# Predictions of a model fitted to DFT for materials that may not exist (not calculations)

ML-r²SCAN run on CaMoTeO6 (P-421m) finished: elastic stiffness constant C12 = 61 GPa
ML-r²SCAN run on titanium silicon carbide (C2) finished: elastic stiffness constant C12 = 94 GPa
ML-r²SCAN run on Zr4Ge2N5 (C2/m) finished: elastic stiffness constant C12 = 105 GPa
ML-r²SCAN run on Ca3Ge2As4 (P21/c) finished: elastic stiffness constant C12 = 28 GPa
ML-r²SCAN run on NdEuGe7 (Pmn21) finished: elastic stiffness constant C12 = 38 GPa
ML-r²SCAN run on Pt2GaGe (P21/m) finished: elastic stiffness constant C12 = 135 GPa
ML-r²SCAN+U and HSE06 run on Zn2CoO4 (P4122) finished: elastic stiffness constant C12 = 112 GPa
ML-r²SCAN run on AlMo2Pd7Ru4 (I4/mmm) finished: elastic stiffness constant C12 = 171 GPa
ML-r²SCAN run on RhHf8Te6 (Pmmn) finished: elastic stiffness constant C12 = 43 GPa
ML-r²SCAN run on NiPd3Sn2 (Ibam) finished: elastic stiffness constant C12 = 116 GPa
ML-r²SCAN run on Ga2SiAg2GeSe8 (P-1) finished: elastic stiffness constant C12 = 20 GPa
ML-r²SCAN run on TiSi6(BH4)4F24 (P-1) finished: elastic stiffness constant C12 = 4 GPa
ML-r²SCAN run on InLaPdGa (Amm2) finished: elastic stiffness constant C12 = 67 GPa
ML-r²SCAN run on Sc2Rh9Co (P4/mmm) finished: elastic stiffness constant C12 = 175 GPa
ML-r²SCAN+U run on FeTaMoS6 (P42nm) finished: elastic stiffness constant C12 = 35 GPa
ML-r²SCAN run on SrRh2Sb2 (P4/nmm) finished: elastic stiffness constant C12 = 65 GPa